# Output of a DFT surrogate (not first-principles results)

Compound; Symmetry; Method; Predicted bandgap [eV]
hexagonal NaCaYH₆; P-6, No. 174; ML-HSE06 hybrid DFT; 4.2
monoclinic Rb₂WF₇; C2/c, No. 15; ML-HSE06 hybrid DFT; 2.3
monoclinic CaP₃O₇N; Cm, No. 8; ML-HSE06 hybrid DFT; 6.9
trigonal Ba₃Ga₂Ge₄O₁₄; P321, No. 150; ML-HSE06 hybrid DFT; 4.8